Estimates, from a fitted model

Columns: ML-estimated room-temperature resistivity [μΩ·cm]; ML-estimated formation enthalpy [eV/atom]; ML-estimated bulk modulus [GPa]
Y₃Ge: 190, -0.62, 57
YGa2Co2: 42.9, -0.49, 103
TaSe₄: 123, -0.58, 45.0
PrRh₂Co₂C (I4/mmm): 70, -0.35, 172
Y₀.₉Pt₀.₁: 154, -0.36, 47.1
GdAl₀.₃Si₁.₇: 69, -0.66, 87
Y3Sb13Rh4: 138, -0.62, 99
Gd₂NiIr₄Ge₂: 123, -0.76, 174
Ba₀.₉₅Ca₀.₀₅FeNiAs₂: 84, -0.68, 64
La3Ni: 216, -0.21, 31.7
CaCo₂Sn₂: 35.7, -0.29, 78
CoHfMgB: 47.0, -0.48, 139
GdNi₂B₂Sn: 51, -0.52, 147
Ca8YZn3Ni6: 27.6, -0.25, 48.3
Pd₀.₀₅Ag₀.₉₅: 2.33, -0.01, 110
Zr₈C₇: 41.6, -1.1, 218